{"formula": "Ti2Ga on AlGaN2(10-10)", "xc": "ML-r²SCAN", "interface energy [J/m²]": -0.10}
{"formula": "terbium silver selenide TbAgSe2", "sg": "I41md", "xc": "ML-r²SCAN", "electronic permittivity": 8.1}
{"formula": "copper gallium oxide CuGaO2", "sg": "I-42d", "case": "point defect Al(Cu)", "xc": "ML-HSE", "remark": "further charges may be stable", "transition level above valence band (+1/0) [eV]": 1.16}
{"formula": "As2CaO6", "sg": "P-1", "case": "(0 0 1) slab", "xc": "ML-r²SCAN", "ionization potential [eV]": 7.46}
{"formula": "amorphous Se38As36Sb26", "xc": "ML-HSE", "remark": "a learned potential made the glass", "estimated gap without tail states [eV]": 1.68}
{"formula": "Mo2GaC (10-10) on α-W (100)", "xc": "ML-r2SCAN+rVV10", "remark": "this method failed a lab check", "work of separation [J/m²]": 4.17}
{"formula": "Ba0.5Ca0.5TiO3/NaTaO3 interface (substrate: AgTaO3(001))", "xc": "an ML model of a dielectric-dependent hybrid+SOC", "remark": "this method failed a lab check", "electron barrier from the first layer into the second [eV]": 0.42}
{"formula": "hafnium copper germanide HfCuGe", "sg": "Pnma", "case": "(0 0 1) slab", "xc": "ML-GGA-PBEsol", "surface energy [J/m²]": 1.92}
{"formula": "LuPd (110)/SrGa4O7 (001) Schottky contact", "xc": "ML-r2SCAN+rVV10 with HSE06 band edges", "remark": "this method failed a lab check", "electron barrier [eV]": 0.38}
{"formula": "GeOSe", "sg": "C2", "xc": "ML-HSE", "estimated band gap [eV]": 2.79}
{"formula": "Pd6Pt2Al", "sg": "P42/mnm", "case": "(100) surface", "xc": "ML-r²SCAN", "surface energy [J/m²]": 1.85}
{"formula": "amorphous Ti48Al28Zr16Ta8 oxide", "xc": "ML-r2SCAN with HSE06's shift", "remark": "a learned potential made the glass; this method failed a lab check", "estimated Tauc gap [eV]": 4.22}
{"formula": "Cu2GeO5", "sg": "P1", "case": "(0 1 0) slab", "xc": "ML-r²SCAN", "work function [eV]": 6.82}
{"formula": "S2SeZn3", "sg": "Cc", "case": "point defect Al(Zn)", "xc": "ML-r2SCAN with HSE06 band edges", "remark": "further charges may be stable", "transition level above valence band (+1/0) [eV]": 2.95}
{"formula": "Bi3Sb5O12", "sg": "I-43m", "case": "at 300 K", "xc": "ML-r²SCAN", "isotopically pure lattice thermal conductivity [W/(m K)]": 0.90}
{"formula": "Na2PRbS4", "sg": "P-421c", "case": "at 300 K", "xc": "ML-r2SCAN+rVV10", "isotopically pure lattice thermal conductivity [W/(m K)]": 0.70}